| crystal | space group | functional | r2SCAN-calculated average linear thermal expansivity at T = 300 K [ppm/°C] |
|---|---|---|---|
| Ac2NiZn | P42/mnm | ML-r2SCAN, quasi-harmonic to first order | 13.3 |
| Ca3Cu5 | Cmcm | ML-r2SCAN, quasi-harmonic to first order | 18.1 |
| SrSnB2S6 | R-3 | ML-r2SCAN, quasi-harmonic to first order | 9.8 |
| GaAl8N9 | P3m1 | ML-r2SCAN+rVV10, quasi-harmonic to first order | 2.9 |